formula, theory, remark, electron barrier [eV]
NiTe2 contact to 1L α-In2Se3 (tetrahedral In down), ML-r2SCAN+rVV10 with HSE06 band edges, this method failed a lab check, 0.60